Calculated results with some random noise added

crystal & system & theory & remark & binding energy of the complex (positive = bound) for Sr_Hf²⁻ + Ta_Hf²⁻ ⇌ (Sr_Hf-Ta_Hf)⁴⁻ [eV] \\
\hline
ferroelectric orthorhombic HfO2 & Ta dopant on a Hf site neighboring a Sr dopant on a Hf site & approximate hybrid DFT (HSE06) & some electrons of Sr_Hf–Ta_Hf(-4) may be the host's own & 0.1 \\